# Output of a DFT surrogate for real and hypothetical materials (not calculations)

ML-r2SCAN with HSE06 band edges run on AgZn3InS5 (C2221), Zn vacancy, in the growth that favours it most (remark: further charges may be stable) finished: formation energy with Fermi level in mid gap = 1.17 eV
ML-r2SCAN+rVV10 run on bilayer of PdBr (remark: this method failed a lab check) finished: work of separation = 0.349 J/m²